formula	space group	case	functional	remark	result
VCoSi on AlGaAs2(001)	-	-	ML-r2SCAN with HSE06 band edges	this method failed a lab check	Schottky barrier to the conduction band 0.98 eV
Zn0.125Cd0.875S/MgS0.5625Se0.3125Te0.125 interface grown on GaAs(001)	-	-	ML-HSE06 + spin-orbit coupling	this method failed a lab check	valence band offset of the first layer with respect to the second layer -0.21 eV
ordered Ga0.25Al0.75P	P-43m	Cd on the Al site (Cd_Al)	an ML model of the study of a defect (r2SCAN, against HSE06's band edges)	further charges may be stable	formation energy of the defect with the Fermi level at mid-gap, under growth conditions that favour it 0.69 eV
Al3In2P5	F-43m	-	ML-DFT-r2SCAN	-	estimated Eg 1.89 eV
Ca2TiVS4	P21/m	(011) surface	ML-DFT-r2SCAN	-	WF 3.28 eV
trigonal Te(10-10) with a cubic PbF2(110) overlayer	-	-	ML-r2SCAN+rVV10	this method failed a lab check	work per unit area to separate the interface into two free surfaces 0.32 J/m^2
Sr2Ta28Al7Zn8Ge	P4/mcc	-	ML-DFT-r2SCAN	-	estimated Eg 0.00 eV
Zr2Co3Ni4Pt3O17	P-1	-	ML-r2SCAN+U and HSE06	-	low-frequency dielectric constant 12.2
SnGeS3 (010) surface	C2/m	from the bulk band edges	ML-r2SCAN+rVV10	-	valence band maximum below the vacuum level 5.57 eV
La3Zn4Zr4 (011) surface	Immm	-	ML-DFT-r2SCAN	-	WF 3.02 eV
In0.3125Ga0.6875As0.25Sb0.75/In0.3125Al0.6875As0.75Sb0.25 interface grown on GaSb(001)	-	-	ML-HSE06 + spin-orbit coupling	this method failed a lab check	conduction band offset of the second layer with respect to the first layer 0.35 eV
Tl2Si4O9	P63/m	-	ML-r2SCAN and r2SCAN+rVV10	-	low-frequency dielectric constant 12.4
ZnGaAl3As4Se	R3m	temperature: 300	ML-DFT-r2SCAN	-	r2SCAN-BTE orientationally averaged lattice thermal conductivity at 300 K in the isotopically pure limit 22.5 W/(m K)
In0.75Ga0.25As0.5Sb0.5/In0.5Al0.0625Ga0.4375Sb on InAs(001)	-	-	ML-HSE06 + spin-orbit coupling	this method failed a lab check	valence band offset of the first layer with respect to the second layer -0.32 eV
Na2GaPbF9	Ama2	-	ML-PBE0	-	ion-clamped dielectric constant 2.08
Ag3In(IO3)6	P-1	-	ML-DFT-r2SCAN	-	effective hole mass 11.1 m_0